Sb₂Te₂S (R3̄m, #166)
functional: an ML model of an independent-particle absorption spectrum (r2SCAN+D4, shifted to HSE06's gap)
birefringence at 589 nm: 0.87

Y₂Ag₂TeS₃ (Cm, #8)
functional: ML-r2SCAN+rVV10 shifted to the HSE06 gap
birefringence at 589 nm: 0.175

CeNbO4 (I41/amd)
functional: ML-r2SCAN+U shifted to the HSE06 gap
birefringence at 589 nm: 0.109

Pa₆NbSe₃I₂Br₁₅ (P1̄, #2)
functional: ML-r2SCAN+rVV10 shifted to the HSE06 gap
birefringence at 589 nm: 0.43

Na₃AcBi₂Se₆ (C2/m, #12)
functional: ML-r2SCAN+rVV10 shifted to the HSE06 gap
birefringence at 589 nm: 0.31

Y₂ZnAs₂Se (Cc, #9)
functional: ML-r2SCAN+rVV10 shifted to the HSE06 gap
birefringence at 589 nm: 0.213

Tl₂CdBr₂F₂ (I4/mmm, #139)
functional: ML-r2SCAN+rVV10 shifted to the HSE06 gap
birefringence at 589 nm: 0.077

Na₂KInSb₂ (P1, #1)
functional: ML-r2SCAN+rVV10 shifted to the HSE06 gap
birefringence at 589 nm: 0.56

Ge₃₆H₃₈N₄O₂ (C2, #5)
functional: ML-r2SCAN+rVV10 shifted to the HSE06 gap
birefringence at 589 nm: 0.34

BaBr2·2H2O (C2/c)
functional: ML-r2SCAN shifted to the HSE06 gap
birefringence at 589 nm: 0.049

SrCaCu₂O₄ (I4/mmm, #139)
functional: ML-r2SCAN shifted to the HSE06 gap
birefringence at 589 nm: 1.42

RbRuCdH6 (P312)
functional: ML-r2SCAN shifted to the HSE06 gap
birefringence at 589 nm: 0.33

manganese(IV) fluoride (C2/m, #12)
functional: ML-r2SCAN+U+rVV10 shifted to the HSE06 gap
birefringence at 589 nm: 0.123

H14N9O3F (P-1)
functional: ML-r2SCAN+rVV10 shifted to the HSE06 gap
birefringence at 589 nm: 0.211

Rb₄LaBi(IO₃)₁₀ (C2, #5)
functional: ML-r2SCAN shifted to the HSE06 gap
birefringence at 589 nm: 0.056

C₄H₄N₄Cl₂ (P2₁/c, #14)
functional: ML-r2SCAN shifted to the HSE06 gap+SOC
birefringence at 589 nm: 0.65

NiLu₂GeO₆ (R3, #146)
functional: ML-r2SCAN+U shifted to the HSE06 gap
birefringence at 589 nm: 0.034

Dy2CdHgTe4S (Fd-3m)
functional: ML-r2SCAN+rVV10 shifted to the HSE06 gap
birefringence at 589 nm: 0.105

CoCuPbO₃ (P2₁/c, #14)
functional: ML-r2SCAN+U shifted to the HSE06 gap
birefringence at 589 nm: 0.28

lead bromide hydroxide (C2/c, #15)
functional: ML-r2SCAN shifted to the HSE06 gap+SOC
birefringence at 589 nm: 0.133

BaMgTh₂N₄ (Pca2₁, #29)
functional: ML-r2SCAN shifted to the HSE06 gap
birefringence at 589 nm: 0.103

K2Zr(NO3)6 (P21/c)
functional: ML-r2SCAN shifted to the HSE06 gap
birefringence at 589 nm: 0.052

Rb₃CsTl₂H₆ (P3̄m1, #164)
functional: ML-r2SCAN shifted to the HSE06 gap
birefringence at 589 nm: 0.030

BaPbZn₂F₈ (I4̄, #82)
functional: ML-r2SCAN shifted to the HSE06 gap
birefringence at 589 nm: 0.0058